Machine-learning estimates for possibly hypothetical materials (not first-principles results)

Calculations on Lu6Sc4O15 (space group P-1) with ML-PBEsol (remark: without LO-TO splitting) yield a highest Γ-point phonon frequency of 661 1/cm.
Calculations on a V_{O}^0 center in Ac2NiMnO6 (space group C2/m, no. 12) (in the oxygen-rich limit) with ML-r2SCAN yield a formation energy E_f of 3.97 eV.